Estimates for ideal, clean interfaces

Formula & Theory & Remark & W$_{sep}$ [J/m²] \\
\hline
tetragonal La$_{2}$Pd$_{2}$O$_{5}$ (100) on a monoclinic PbTi$_{3}$O$_{7}$ (001) substrate & ML-predicted r2SCAN+rVV10 & - & 1.6 \\
Os(0001) on BeAl2O4(100) (olivine structure) & ML-predicted r2SCAN+rVV10 & this method failed a lab check: a work of adhesion's change between two substrates & 1.6 \\
fluorite-type praseodymium dihydride (111) on an anti-ThCr2Si2-type Gd$_{2}$BiO$_{2}$ (101) substrate & ML-predicted r2SCAN+rVV10 & - & 1.4 \\
Imm2 Cu2SnTe3(101) on P-3m1 Sb2Te(0001) & ML-predicted r2SCAN+rVV10 & - & 0.5 \\
tetragonal copper dialuminide (211) on a monoclinic Pt$_{3}$Si (110) substrate & ML-predicted r2SCAN+rVV10 & - & 3.6 \\
tetragonal lanthanum oxyfluoride (001) on a cubic barium zirconate (100) substrate & ML-predicted r2SCAN+rVV10 & - & 1.7 \\
hexagonal potassium phosphide (10$\bar{1}$0) on a trigonal hafnium diselenide (0001) substrate & ML-predicted r2SCAN+rVV10 & - & 0.5 \\
P4/mmm CoPt(101) on P-3m1 SrMg2Sb2(10-11) & ML-predicted r2SCAN+rVV10 & this method failed a lab check: work of separation & 1.6 \\